Surrogate-model predictions

At the ML-predicted HSE06 level, Al on the Ga site next to a Li interstitial in zinc-blende GaP (space group F-43m) shows a reaction energy gain for Al_Ga(0) + Li_i(+1) → Al_Ga–Li_i(+1) of -0.01 eV.
At the ML-predicted r2SCAN level, Si_int [+2] in diamond shows a kinetic barrier to long-range diffusion of 2.06 eV.
According to ML-HSE06, As on Sn's site next to K on Sn's site in alpha-SnO (space group P4/nmm) has a binding energy (positive if they attract) (As_Sn(+1) + K_Sn(-1) → As_Sn–K_Sn(0)) of 0.56 eV.
At the ML-HSE06 level, Hf on Zn's site next to interstitial Cr in zinc-blende ZnS shows a binding energy in the neutral charge state of 0.85 eV.
According to ML-HSE06, an extra Mn atom between lattice sites as a nearest neighbour of a single Sb atom replacing C in 4H-SiC has a binding energy (attraction positive) for Sb_C(+1) + Mn_i(0) → Sb_C–Mn_i(+1) of 0.23 eV.
According to ML-HSE06, the La_Hf-Mo_Hf pair in monoclinic HfO2 (remark: shallow levels aren't counted) has a 0/-1 level relative to the VBM of 3.49 eV.
At the ML-r2SCAN level, Nb on the Al site paired with a Al vacancy, q = -1 in Al2O3 (corundum) shows a diffusion barrier of 2.75 eV.
According to surrogate r2SCAN, molybdenum migration by the interstitial mechanism in InGaAs2 (space group P-4m2) (ordered zinc-blende, charge +4) has an activation energy for migration of 1.29 eV.
According to estimated HSE06, a vacancy on the Zr site next to an extra, interstitial N atom in m-ZrO2 has a binding energy of the pair in charge state -2 of 4.12 eV.
According to ML-predicted HSE06, a nearest-neighbor pair of P in place of one Ga atom and O replacing a N atom in wurtzite GaN (space group P63mc) has a binding energy for O_N(+1) + P_Ga(+2) → O_N–P_Ga(+3) of -1.45 eV.
According to ML-predicted HSE06, a chromium atom at an interstitial site beside carbon on the hafnium site in HfZrO4 (space group Pc) (an ordered alloy) has a binding energy for C_Hf(-1) + Cr_i(0) → C_Hf–Cr_i(-1) of 2.56 eV.
At the ML-estimated HSE06 level, K in place of one Sn atom paired with a Sb atom occupying a Sn site in rutile SnO2 shows a binding energy of the complex formed via K_Sn(0) + Sb_Sn(+1) → K_Sn–Sb_Sn(+1) of 0.48 eV.
According to estimated HSE06, Cu at an interstitial site adjacent to Mg at a site normally held by Ge in diamond-cubic Ge (space group Fd-3m) has a binding energy associated with Mg_Ge(-2) + Cu_i(+1) → Mg_Ge–Cu_i(-1) of 0.77 eV.
According to ML-r2SCAN, Sn_int carrying total charge +2 in WS2 (space group P63/mmc) (bulk 2H) has a long-range migration barrier of 1.41 eV.
At the estimated HSE06 level, P at a site normally held by Si immediately neighbouring the H interstitial in Si-I shows a binding energy (positive if they attract) (P_Si(+1) + H_i(-1) → P_Si–H_i(0)) of 0.95 eV.
At the ML-predicted HSE06 level, one Ag atom in place of a host Zn atom directly beside the Ga-on-Zn substitution in crystalline InGaZnO4, with Ga and Zn ordered in rows shows a binding energy (positive if they attract) (Ag_Zn(0) + Ga_Zn(+1) → Ag_Zn–Ga_Zn(+1)) of 0.12 eV.